Machine-learning estimates for materials that may not exist

[ML-r2SCAN meta-GGA] Rh6Sr2As5 (I4/mmm): longitudinal acoustic velocity = 4.32 km/s
[ML-r2SCAN+rVV10] TlAg(CO3)(OH) (R-3m): longitudinal acoustic velocity = 2.89 km/s
[ML-r2SCAN meta-GGA] GaTmO (P63/mmc): longitudinal acoustic velocity = 4.54 km/s
[ML-r2SCAN+rVV10] C12H14O16Ca3 (P-1): longitudinal acoustic velocity = 5.52 km/s
[ML-r2SCAN meta-GGA] PtCo7In8Zn4 (Pmn21): longitudinal acoustic velocity = 4.23 km/s
[ML-r2SCAN+U] VHf2F6 (P21/c): longitudinal acoustic velocity = 3.63 km/s
[ML-r2SCAN meta-GGA] AlZn2Mg4 (Ama2): longitudinal acoustic velocity = 5.29 km/s
[ML-r2SCAN meta-GGA] RuIn2Al3CaSr3 (Pmmn): longitudinal acoustic velocity = 3.96 km/s
[ML-r2SCAN meta-GGA] Sc4GeAs3 (P2/c): longitudinal acoustic velocity = 5.56 km/s
[ML-r2SCAN meta-GGA] RbSr3Sc3O5F6 (Amm2): longitudinal acoustic velocity = 5.91 km/s
[ML-r2SCAN+U] MnVF6 (R-3): longitudinal acoustic velocity = 3.67 km/s
[ML-r2SCAN meta-GGA] CrYOTe2 (C2/m): longitudinal acoustic velocity = 4.27 km/s
[ML-r2SCAN meta-GGA] Ca2Sb2O7 (calcium pyroantimonate) (C2/m): longitudinal acoustic velocity = 5.98 km/s
[ML-r2SCAN meta-GGA] Os3Cu6ZrO12 (Pbcm): longitudinal acoustic velocity = 5.33 km/s
[ML-r2SCAN meta-GGA] RhS (rhodium monosulfide) (P63/mmc): longitudinal acoustic velocity = 5.76 km/s
[ML-r2SCAN+rVV10] ScThC (C2/m): longitudinal acoustic velocity = 4.28 km/s